{"formula": "monoclinic Fe₂MoO₆", "sg": "No. 14", "case": "interstitial Fe diffusion, ion charge: 3, path: the easiest", "xc": "ML-r²SCAN on a learned potential's paths", "Em [eV]": 1.37}